Surrogate-model predictions

Within estimated hybrid DFT (HSE06), a Lu–Cu defect pair (Lu<sub>Hf</sub>–Cu<sub>i</sub>) in ferroelectric orthorhombic hafnium dioxide (remark: shallow levels aren't counted) is found to have a (0/+) charge transition level above the VBM of 2.49 eV.